ZnTe/Hg0.3125Zn0.6875S0.5Se0.5 on InP(001)
functional: ML-HSE06 with spin–orbit coupling
remark: this method failed a lab check
valence band step from Hg0.3125Zn0.6875S0.5Se0.5 to ZnTe: 0.85 eV

GaN/In0.1875Al0.8125N heterojunction, coherently strained to (0001)-oriented GaN
functional: ML-HSE06 with spin–orbit coupling
remark: this method failed a lab check
valence band step from In0.1875Al0.8125N to GaN: 0.29 eV

Hg0.0625Cd0.9375S/Hg0.5Zn0.5Se heterojunction, coherently strained to (001)-oriented InP
functional: ML-HSE06 with spin–orbit coupling
remark: this method failed a lab check
valence band step from Hg0.5Zn0.5Se to Hg0.0625Cd0.9375S: -0.75 eV

Al0.8125Ga0.1875As0.1875Sb0.8125/In0.875Al0.125As heterojunction, coherently strained to (001)-oriented InP
functional: ML-HSE06 with spin–orbit coupling
remark: this method failed a lab check
valence band step from In0.875Al0.125As to Al0.8125Ga0.1875As0.1875Sb0.8125: 0.36 eV

AlAs0.1875Sb0.8125/Al0.75Ga0.25As0.9375Sb0.0625 heterojunction, coherently strained to (110)-oriented InAs
functional: ML-HSE06 with spin–orbit coupling
remark: this method failed a lab check
valence band step from Al0.75Ga0.25As0.9375Sb0.0625 to AlAs0.1875Sb0.8125: 0.16 eV

In0.6875Ga0.3125As/GaSb on GaAs(001)
functional: ML-HSE06 with spin–orbit coupling
remark: this method failed a lab check
valence band step from GaSb to In0.6875Ga0.3125As: -0.87 eV

Al0.1875Ga0.8125Sb/GaAs0.125Sb0.875 heterojunction, coherently strained to (001)-oriented GaAs
functional: ML-HSE06 with spin–orbit coupling
remark: this method failed a lab check
valence band step from GaAs0.125Sb0.875 to Al0.1875Ga0.8125Sb: 0.03 eV

Hg0.6875Cd0.3125Te/Cd0.125Mg0.875Te heterojunction, coherently strained to (001)-oriented ZnTe
functional: ML-HSE06 with spin–orbit coupling
remark: this method failed a lab check
valence band step from Cd0.125Mg0.875Te to Hg0.6875Cd0.3125Te: 0.95 eV